Estimated by a model fitted to DFT

ML-estimated HSE06 run on polar orthorhombic HfO2, Be_Hf-O_i pair (remark: shallow levels aren't counted) finished: transition level above valence band (-2/-4) = 2.81 eV